Rough figures, taken from calculations and perturbed at random

approximate HSE06 run on hafnium oxide (HfO2) (space group No. 29), C-vacancy pair (CO–VO) finished: ε(-2/0) − Ev = 4.77 eV
approximate r2SCAN run on monoclinic zirconia (space group No. 14), S hopping between interstitial positions, -2 charge state (remark: r2SCAN's barrier changed by +0.90 eV from the smaller supercell to the larger, so it may not be converged in the cell's size; The r2SCAN search in 240 sites also met a path whose top is at only about 1.1 eV) finished: migration energy in the (1 0 0) plane = 2.09 eV